Machine-learning estimates, not calculations

crystal  functional  remark  ideal work of separation [J m-2]
LiZn(100)/Ti5Si4(001) interface  surrogate r2SCAN+rVV10  -  2.4
R-3m B6O(10-11) on Fm-3m KCl(100)  surrogate r2SCAN+rVV10  -  0.6
palladium(100)/TaNi2(110) interface  surrogate r2SCAN+rVV10  -  4.8
F-43m CdSe(100) on Pm-3m CsPbBr3(100)  surrogate r2SCAN+rVV10  -  0.6
Co2AlSi2(0001)/ruthenium(10-10) interface  surrogate r2SCAN+rVV10  -  4.5
Mn5Ge3(10-10)/beryllium sulfide (110) interface  surrogate r2SCAN+rVV10  this method failed a lab check: work of separation  0.8
palladium diarsenide (110)/LuPd(110) interface  surrogate r2SCAN+rVV10  -  2.7
Fm-3m Pb(100) on P-3m1 Ti2O(0001)  surrogate r2SCAN+rVV10  -  2.2
FeNi(001)/ruthenium aluminide (100) interface  surrogate r2SCAN+rVV10  -  5.3
rhombohedral copper aluminum oxide (01-12)/digallium pentatelluride (121) interface  surrogate r2SCAN+rVV10  -  0.5
HfRu(110)/hafnium silicate (101) interface  surrogate r2SCAN+rVV10  this method failed a lab check: work of separation  2.2
Pm-3m YPd3(111) on Pm-3m Ti3InN(110)  surrogate r2SCAN+rVV10  -  3.5
iron platinum (100)/zinc pyrovanadate (110) interface  surrogate r2SCAN+rVV10  this method failed a lab check: work of separation  1.9
P63/mcm Hf5Al3N(10-10) on Pm-3m LaSn3(110)  surrogate r2SCAN+rVV10  -  2.6
calcium(111)/dizirconium silicide (101) interface  surrogate r2SCAN+rVV10  -  1.8
Pnma PbBr2(001) on I4/m Ga2Te5(100)  surrogate r2SCAN+rVV10  -  0.2